Predictions of a model fitted to DFT for known or invented materials (not simulated directly).

Task: estimate the ML-DFT-HSE06 result for monoclinic Ba$_6$BrO$_4$F$_3$ (C2/m).
Answer: predicted minimum direct band gap with spin-orbit coupling 4.05 eV

Task: estimate the ML-DFT-HSE06 result for TiGaInF6 (P312).
Answer: predicted minimum direct band gap with spin-orbit coupling 3.09 eV

Q: What does ML-DFT-HSE06 give for tetragonal Cs$_2$AgBr$_7$ (I4/mmm)?
A: The predicted minimum direct band gap with spin-orbit coupling is 1.11 eV.

Task: estimate the ML-r²SCAN+rVV10 result for LiYMg2Cd4Te8 (P-3m1).
Answer: predicted minimum direct band gap with spin-orbit coupling 1.48 eV